Estimates for ideal, clean interfaces

formula, theory, remark, work of separation W_sep [J/m^2]
P6/mmm ScB2(0001) on R-3c NdAlO3(0001), estimated r²SCAN+rVV10, this method failed a lab check: work of separation, 2.3